Estimates, from a fitted model

# ML-estimated volume per atom [Å³]; ML-estimated linear thermal expansion coefficient [10⁻⁶/K]; ML-estimated characteristic Debye temperature [K]
Be-Cd-Al compound Be8Cd36Al5 | 18.9 24 210
Ag9As7Gd2V3 | 18.8 16 210
Ca3Fe2O5Br2 | 15.5 14 350
VTc0.97Al0.03 | 13.8 7.0 490
KGeAs | 27 20 260
H9PdC3SCl0.4Br0.6O | 11.3 28 230
GdH18C4N6Cl3S8 | 13.9 24 240
La21Fe8Nb7C12 | 22 7.9 220